Estimated by a model fitted to DFT

formula & functional & remark & work of separation W$_{sep}$ [J/m2] \\
\hline
I41md NbAs(103) on Pnna GeAsSe(001) & ML-estimated r2SCAN+rVV10 & this method failed a lab check: work of separation & 0.41 \\
rhombohedral HgIn(10$\bar{1}$4) on tetragonal BaZrN$_{2}$(001) & ML-estimated r2SCAN+rVV10 & this method failed a lab check: work of separation & 0.88 \\
orthorhombic KO(110) on trigonal La$_{2}$O$_{2}$Se(01$\bar{1}$1) & ML-estimated r2SCAN+rVV10 & - & 0.7 \\
Fm-3m Ar(111) on R-3m Sb2Te2Se(0001) & ML-estimated r2SCAN+rVV10 & - & 0.13 \\
cubic InP(110) on orthorhombic LaYO$_{3}$(001) & ML-estimated r2SCAN+rVV10 & - & 1.42 \\
tetragonal V$_{3}$B$_{2}$(201) on orthorhombic Al$_{2}$TiO$_{5}$(010) & ML-estimated r2SCAN+rVV10 & this method failed a lab check: work of separation & 1.83 \\
orthorhombic Zr$_{2}$Se(010) on A15 W(111) & ML-estimated r2SCAN+rVV10 & - & 4.25 \\
orthorhombic ScSi(001) on hexagonal Zr(10$\bar{1}$1) & ML-estimated r2SCAN+rVV10 & - & 2.83 \\